Approximate values from a learned model for materials that may not exist (not calculations)

| Crystal | Space group | Case | Functional | Remark | Result |
|---|---|---|---|---|---|
| FrLiZn10Cd3S14 | I-4m2 | calculated at 300 K | ML-r2SCAN | - | κ_lat without phonon-isotope scattering 5 W/m·K |
| CdZn2Te3 | Cc | Cd on Te's site, in the growth that favours it most | ML-r2SCAN with HSE06 band edges | further charges may be stable | defect formation energy at mid-gap 2.3 eV |
| Y2CuBi8 | P4/mmm | - | ML-r2SCAN | without LO-TO splitting | highest phonon wavenumber at q = 0 (without LO–TO splitting) 159 cm^-1 |
| Ba3SrPd | C2/m | - | ML-r2SCAN+rVV10 | - | modulus of rigidity 6 GPa |
| CuPSe | Pnma | (210)-oriented surface | ML-r2SCAN+rVV10 | - | vacuum work function 5.1 eV |
| BaBiLa3O7 | Cmm2 | Bi_Ba + Ba_Bi antisite pair, charge: 0 | ML-r2SCAN | - | ΔE for site exchange of a nearby atom pair 1.0 eV |
| BaMg2P2O8 | R-3 | at 300 K | ML-r2SCAN | - | κ_lat without phonon-isotope scattering 5 W/m·K |
| cubic cesium fluoride (100)/tetragonal magnesium fluoride (100) | - | - | ML-r2SCAN+rVV10 | this method failed a lab check | ideal work of separation 0.3 J/m² |
| C13H10N2O6 | P-1 | - | ML-r2SCAN and HSE06 | - | clamped-ion dielectric permittivity ε(∞) 3.0 |
| NbPtSi–6H-SiC(000-1) interface | - | - | ML-r2SCAN | - | interfacial energy γ 1.9 J/m² |
| amorphous Mg27.6La22.6O26.4N23.4 | - | - | ML-r2SCAN | a learned potential made the glass | zero-frequency dielectric constant 22 |
| SrZn2As2 | Pnma | (001)-oriented surface | ML-r2SCAN | - | VBM depth below vacuum 3.9 eV |
| lutetium monosilicide–AlGaAs2(001) interface | - | - | ML-r2SCAN with HSE06 band edges | this method failed a lab check | electron Schottky barrier 0.6 eV |
| interface between a-Y0.6La0.4O1.5 and germanium | - | - | ML-r2SCAN with hybrid band edges | a learned potential made the glass; this method failed a lab check | electron tunneling barrier 2.6 eV |
| ytterbium–O-terminated diamond(100) interface | - | - | ML-r2SCAN | - | interfacial energy γ -6.2 J/m² |
| PdGe64 | P2_1/c | - | ML-r2SCAN+rVV10 | - | estimated band-gap energy 0.0 eV |
| Mg4Pd3Ag | Pmm2 | - | ML-r2SCAN | - | estimated band-gap energy 0.0 eV |
| TiIrPt | Cmcm | - | ML-r2SCAN | - | Drude plasma energy ħΩ_p 4.3 eV |
| La3PtSn | Pnma | (103)-oriented surface | ML-r2SCAN | - | surface energy 0.8 J/m² |
| MnBeCo2Ni2Te6 | Pnma | (001) surface | ML-r2SCAN+rVV10 | - | vacuum work function 4.8 eV |
| InGeO3 | P-31m | N_O | ML-HSE06 | further charges may be stable | ε(0/−) − E_v 1.7 eV |
| AuCu–silicon(110) interface | - | - | ML-r2SCAN | - | interfacial energy γ 0.7 J/m² |
| B2 ErMg(110) deposited on cubic gallium antimonide (110) | - | - | ML-r2SCAN+rVV10 with HSE06 band edges | this method failed a lab check; 4f levels left out | electron Schottky barrier 0.4 eV |
| YPO4·2H2O | P2_1/c | (111)-oriented surface | ML-r2SCAN+rVV10 | - | VBM depth below vacuum 6.9 eV |